Estimated by a model fitted to DFT

[estimated DFT-HSE06] aluminum nitride (AlN), zinc on the aluminum site paired with a native nitrogen interstitial (Zn_Al–N_i): E_bind (isolated defects minus complex) for Zn_Al′ + N_i′ ⇌ (Zn_Al-N_i)′′ = -0.47 eV
[ML-DFT-HSE06] tetragonal ordered In0.5Ga0.5As (P-4m2, no. 115), H_i migration, ordered zinc-blende, -1 charge state: migration barrier = 0.76 eV
[estimated DFT-HSE06] wurtzite GaN (P63mc), Be on Ga's site next to Te on N's site: E_bind (isolated defects minus complex) for Be_Ga× + Te_N• ⇌ (Be_Ga-Te_N)• = 1.95 eV
[surrogate DFT-r2SCAN] niobium (Nb), V_Nb-mediated Zn_Nb diffusion: migration barrier = 0.96 eV
[ML-predicted DFT-HSE06] silicon (Si), arsenic substitutional paired with a magnesium substitutional (As_Si–Mg_Si) (remark: shallow levels aren't counted): acceptor ionization energy (0/-) = 0.33 eV
[ML-predicted DFT-HSE06] magnesium oxide (MgO), aluminum on the magnesium site paired with an interstitial manganese atom (Al_Mg–Mn_i) (remark: shallow levels aren't counted): (3+/2+) defect level below the bottom of the conduction band = 3.88 eV
[ML-predicted DFT-HSE06] α-quartz SiO2 (P3221), interstitial C next to interstitial Cu (remark: shallow levels aren't counted): donor ionization energy (+/0) = 4.27 eV
[estimated DFT-HSE06] 4H-silicon carbide (P6_3mc, no. 186), vanadium on the silicon site paired with an interstitial lithium atom: E_bind (isolated defects minus complex) for vanadium_Si× + Li_i• ⇌ (vanadium_Si-Li_i)• = 0.53 eV
[surrogate DFT-HSE06] gallium phosphide (GaP), hafnium on the gallium site paired with yttrium on the gallium site (Hf_Ga–Y_Ga): E_bind (isolated defects minus complex) for neutral pair from neutral constituents = 0.04 eV
[ML-estimated DFT-HSE06] polar orthorhombic hafnium oxide (Pca2_1, no. 29), interstitial hydrogen atom paired with an interstitial vanadium atom: E_bind (isolated defects minus complex) for Fermi level at the conduction band minimum = 0.15 eV
[estimated DFT-HSE06] beta-gallium oxide (C2/m, no. 12), carbon on the oxygen site paired with lanthanum on the gallium site (C_O–La_Ga) (remark: shallow levels aren't counted): (4+/3+) defect level below the bottom of the conduction band = 2.13 eV
[surrogate DFT-r2SCAN] cubic zinc sulfide (ZnS) (F-43m, no. 216), Ta_i migration, zinc-blende, neutral: migration barrier = 1.09 eV
[ML-DFT-HSE06] hexagonal La2O3 (P-3m1), C on La's site next to Si on La's site (remark: shallow levels aren't counted): (4+/3+) defect level above the top of the valence band = 0.5 eV
[ML-predicted DFT-HSE06] rutile (titanium dioxide), iron on the titanium site paired with yttrium on the titanium site (Fe_Ti–Y_Ti) (remark: shallow levels aren't counted): (-/2-) defect level above the top of the valence band = 1.05 eV
[estimated DFT-HSE06] tungstenite (tungsten disulfide) (P6_3/mmc, no. 194), indium on the tungsten site paired with an interstitial potassium atom (In_W–K_i): E_bind (isolated defects minus complex) for In_W′′ + K_i• ⇌ (In_W-K_i)′ = 0.89 eV
[estimated DFT-HSE06] BN (F-43m), Si on B's site next to Ti on B's site: E_bind (isolated defects minus complex) for Si_B• + Ti_B′ ⇌ (Si_B-Ti_B)× = 1.23 eV